Values estimated by a neural network for known or invented materials

| Crystal | Space group | Theory | Predicted E_gap [eV] |
|---|---|---|---|
| Cd5GeSe6 | P-3m1 | ML-HSE06+D3 | 0.41 |
| Cs2GaO2 | P21/c | ML-HSE06 | 2.40 |